Rough figures, taken from calculations and perturbed at random

Within approximate HSE06, Al on Si's site next to Si on N's site in β-Si3N4 (P63/m) (remark: Al_Si–Si_N(+4) may not be converged) is found to have a binding energy (Al(Si)⁰ + Si(N)⁺² + 2 h⁺ -> (Al(Si)–Si(N))⁺⁴, energy cost of separating the pair) of 3.47 eV. Within approximate HSE06, the (Zn(Al) + v(Al)) complex in 2H-AlN (remark: Zn_Al–v_Al can rearrange into a lower defect; v_Al can rearrange into a lower defect) is found to have a binding energy (Zn(Al)⁻¹ + v(Al)⁺¹ -> (Zn(Al)–v(Al))⁰, energy cost of separating the pair) of 0.35 eV. Ag(i) diffusion in BN (P63/mmc) (hexagonal, net charge 0, unpaired electrons: 1) was studied in approximate HSE06, where its Em in the (0 0 1) plane equals 0.38 eV. The (La(Hf) + Y(Hf)) complex in HfO2 (Pca21) was studied in approximate HSE06, where its binding energy (La(Hf)⁰ + Y(Hf)⁰ -> (La(Hf)–Y(Hf))⁰, energy cost of separating the pair) equals 0.44 eV. Within approximate HSE06, P on Si's site next to Sc on Si's site in 4H-SiC (P63mc) is found to have a binding energy (P(Si)⁺¹ + Sc(Si)⁰ -> (P(Si)–Sc(Si))⁺¹, energy cost of separating the pair) of 0.29 eV. The (Mn(Ga) + O(N)) complex in wurtzite GaN was studied in approximate HSE06, where its double donor level (+2/+1) below Ec equals 2.58 eV. Within approximate HSE06, Al on Si's site next to Al on Si's site in α-quartz SiO2 (P3221) is found to have a binding energy (Al(Si)⁻¹ + Al(Si)⁰ -> (Al(Si)–Al(Si))⁻¹, energy cost of separating the pair) of 0.04 eV. Within approximate HSE06, the (Si(Zr) + O(i)) complex in monoclinic ZrO2 (P21/c) is found to have a binding energy (Si(Zr)⁰ + O(i)⁻² -> (Si(Zr)–O(i))⁻², energy cost of separating the pair) of 0.55 eV. The (C(Al) + N(O)) complex in alpha-Al2O3 (R-3c) was studied in approximate HSE06 (remark: C_Al–N_O(-4) has rearranged away from the named sites; C_Al–N_O(-4) may not be converged; C_Al–N_O(-6) can rearrange into a lower defect; C_Al–N_O(-6) has rearranged away from the named sites; some electrons of C_Al–N_O(-6) may be the host's own; C_Al–N_O(-6) may not be converged; the host may rearrange around C_Al–N_O(-6); the host may rearrange around C_Al–N_O(-4)), where its transition level (-4/-6) above Ev equals 7.62 eV. Within approximate r²SCAN, Si migration by the vacancy mechanism in Ga2O3 (C2/m) (β-phase, on Ga's site, paired with a vacancy of Ga, charge -2) (remark: r2SCAN's barrier changed by +0.40 eV from the smaller supercell to the larger, so it may not be converged in the cell's size) is found to have an Em in the (1 0 0) plane of 3.33 eV. Within approximate HSE06, the (N(Si) + Se(Si)) complex in Si-I is found to have a binding energy (neutral pair from neutral constituents, energy cost of separating the pair) of 2.08 eV. C(i) diffusion in ZrSiO4 (I41/amd) (zircon-type, net charge +4) was studied in approximate r²SCAN, where its migration energy along [0 0 1] equals 2.4 eV.